orthorhombic CaPd2F5 (calcium palladium fluoride) in Pbcn, orthorhombic
functional: ML-HSE06
estimated band gap: 1.97 eV

rhombohedral KDyO2 (potassium dysprosium oxide) in R-3m, rhombohedral
functional: ML-HSE06
remark: 4f levels left out
estimated band gap: 5.58 eV

rhombohedral LaAm4Se5 (lanthanum americium selenide) in R-3m, rhombohedral
functional: ML-HSE06
estimated band gap: 0.00 eV

triclinic C18H15Pt5O in P-1, triclinic
functional: ML-HSE06
estimated band gap: 1.21 eV